* Rh₈Cr₃Te₁₆ in P-3m1, no. 164: ML-r²SCAN+rVV10 formation energy -0.42 eV/atom
* Al₃V₂Ge₃(10-10) surface in P6₃/mcm, no. 193: ML-r²SCAN E_vac − E_F 4.49 eV
* Hf₂Si deposited on AlGaN₂(0001): ML-r²SCAN with HSE06 band edges (remark: this method failed a lab check) electron Schottky barrier 0.78 eV
* Na₂MnHgSe₂O₂ in P2₁, no. 4: ML-r²SCAN+rVV10 K_0 30.9 GPa
* Co₂Si(101)/Ca₂Ge(100) Schottky contact: ML-r²SCAN+rVV10 with HSE06 band edges (remark: this method failed a lab check) electron Schottky barrier 0.30 eV
* Mo deposited on F-terminated diamond(111): ML-r²SCAN interfacial energy per unit area (γ_int) -2.53 J m-2
* V₄AuGeN₂ in P-6m2, no. 187: ML-r²SCAN ω_p 3.04 eV
* I-42d ZnGeP2(100) on P63/mmc CuAlO2(11-20): ML-r²SCAN+rVV10 (remark: this method failed a lab check) interfacial work of separation 0.92 J m-2
* LiBaAs in P-62m, (11-21) surface: ML-r²SCAN surface formation energy 0.63 J m-2
* Co8Au in I4/mmm, (211) surface: ML-r²SCAN surface formation energy 2.21 J m-2
* TiN(001)/TiAl(101) interface: ML-r²SCAN+rVV10 (remark: this method failed a lab check) interfacial work of separation 2.20 J m-2
* Pt₂Si(100)/Mo(110) interface: ML-r²SCAN+rVV10 (remark: this method failed a lab check) interfacial work of separation 4.23 J m-2